Learned estimates of DFT results for real and hypothetical materials.

formula & symmetry & method & remark & result \\
\hline
Ag2SiO3(001) contacted by PtCoO2(0001) & - & ML-r²SCAN+rVV10 with HSE06 band edges & this method failed a lab check & n-type Schottky barrier 0.6 eV \\
rhombohedral perovskite-structured LaAlO3(11−20)–Ir(001) interface & - & ML-r²SCAN+rVV10 with HSE06 band edges & - & n-type Schottky barrier 2.1 eV \\
a-P0.5Zr0.5Se1.37N0.59/4H-SiC interface & - & ML-r²SCAN with hybrid band edges & a learned potential made the glass; this method failed a lab check & conduction-edge offset (barrier for electrons) 0.6 eV \\
Be3InN2 & P63/mmc & ML-DFT-PBEsol & - & electron-phonon resistivity at 300 K 12 μΩ cm \\